Approximate values from a learned model for known or invented materials

ML-r2SCAN predicts that the (171) surface plane of Zr2CuSi4 (Cmcm, orthorhombic) has an electron work function of 4.4 eV.
ML-r2SCAN gives TaCr2 on AlSb(001) an interface energy per unit area of 1.2 J/m².
ML-r²SCAN with HSE06 band edges predicts that a silicon-on-scandium antisite defect (Si_Sc) in Sc4SiC4 (P6_3mc, hexagonal) (at the allowed chemical potentials that minimize its formation energy) (remark: further charges may be stable) has a defect formation energy at mid-gap of 0.8 eV.
ML-r²SCAN+rVV10 gives bilayer TaAs2 (remark: this method failed a lab check) a work of separation of 0.43 J/m².
ML-r2SCAN predicts that amorphous SiO2/HfO2 with a mixed-oxide dipole layer (75% Rb, 25% Gd) (remark: a learned potential made the glass; this method failed a lab check; the HfO2 is largely crystalline) has a threshold voltage shift of -1.72 V.
ML-r²SCAN+rVV10 gives a Cd (0001)/MgF2 (110) stack (remark: this method failed a lab check) a work of separation of 0.4 J/m².
ML-r2SCAN predicts that Co0.5Fe0.36Ta0.08B0.06 glass (remark: a learned potential made the glass) has a mass density of 9.3 g/cc.
ML-r2SCAN predicts that Y2Ir3Si (P-42m) has an ω_p of 3.2 eV.
ML-r²SCAN+rVV10 gives I-4 ZnIn2Te4(001) on P63/m Si3N4(11-20) (remark: this method failed a lab check) a work of separation of 1.5 J/m².
ML-r2SCAN gives Sb6GeO5 (C2/m, monoclinic) an enthalpy of formation of -0.9 eV/atom.
ML-r2SCAN predicts that Ca2PdAg6 (C2/m, monoclinic) has a predicted E_g of 0.0 eV.
ML-r2SCAN gives RbNaCd3O4 (Cm, monoclinic) a bulk modulus K of 64 GPa.
ML-r2SCAN gives Zr16Pd2N11 (Cmcm, orthorhombic) a predicted E_g of 0.0 eV.
ML-r2SCAN predicts that BaMg2OsH8 (P42/mmc) has an average electron effective mass of 0.7 m_0.
ML-r2SCAN gives AgSc5Se8 (P3) an ε(0) of 21.
ML-r2SCAN predicts that the (010) surface plane of Y7In2Te2 (Imm2, orthorhombic) has an electron work function of 3.5 eV.